Estimated by a model fitted to DFT

tetragonal TeO2(110) with a cubic PtAl(110) overlayer
functional: ML-predicted r²SCAN+rVV10
remark: this method failed a lab check: work of separation
work of separation: 1.5 J/m^2

P6/mmm ScB2(0001) on I4/mmm TiAl3(001)
functional: ML-predicted r²SCAN+rVV10
work of separation: 5.7 J/m^2

P63/mcm Sc5Ge3(10-10) on I4/mmm Pt2Si(112)
functional: ML-predicted r²SCAN+rVV10
work of separation: 3.4 J/m^2

monoclinic NbTe2(20-1) with a hexagonal Hf(0001) overlayer
functional: ML-predicted r²SCAN+rVV10
work of separation: 2.1 J/m^2